Approximate values from a learned model for real and hypothetical materials (not calculations).

1. yttrium oxytungstate (Y2WO6) (space group P2_12_12_1), I on the O site (I_O): ML-r2SCAN with HSE06 band edges (remark: further charges may be stable) (1+/0) level relative to the valence band maximum 3.94 eV
2. triniobium aluminide (Nb3Al) (space group Pm-3n), (211) face: ML-r2SCAN+rVV10 WF 4.01 eV
3. YNi4Ge2 (space group P4_2/mnm): ML-DFT-r2SCAN estimated energy gap 0.00 eV
4. NbNi5Au2 (space group Cmc2_1): ML-DFT-r2SCAN estimated energy gap 0.00 eV
5. iron(III) fluoride (FeF3) (space group Pnma), F monovacancy (V_F): ML-DFT-HSE06 (remark: further charges may be stable) (1+/0) level relative to the valence band maximum 4.22 eV
6. CuCo2(VO4)2 (space group P-1): ML-r2SCAN+U estimated energy gap 1.33 eV
7. Pb3Zn3(IrO6)(PO4)2 (space group P21/m): ML-r2SCANh ε(0) 19.5
8. LiTcGa2 (space group Fm-3m): ML-DFT-r2SCAN modulus of rigidity (G) 50 GPa
9. lanthanum(111)/sodium chloride (110) stack: ML-r2SCAN+rVV10 (remark: this method failed a lab check) W_sep 0.62 J m⁻²
10. SrGa2C2 (space group P-3m1): ML-DFT-HSE06 high-frequency dielectric constant ε_∞ 8.9
11. RbMnGa3 (space group Pm-3m): ML-DFT-r2SCAN modulus of rigidity (G) 35.3 GPa
12. LaPdAgGe2 (space group I-4m2): ML-DFT-r2SCAN plasma frequency ω_p 5.11 eV
13. amorphous B0.7Sn0.3O1.65 on GaN: ML-r2SCAN with hybrid band edges (remark: a learned potential made the glass; this method failed a lab check) electron tunneling barrier 1.21 eV
14. AgHgSF (space group P6_3/m): ML-DFT-r2SCAN hole mass 1.71 m0
15. Zr2MnGe2C (space group R-3m), (11-26) surface: ML-DFT-r2SCAN γ_surf 1.51 J m⁻²
16. Al3RuO6 (space group R3), neutral O vacancy, O-rich: ML-DFT-r2SCAN E_f 5.16 eV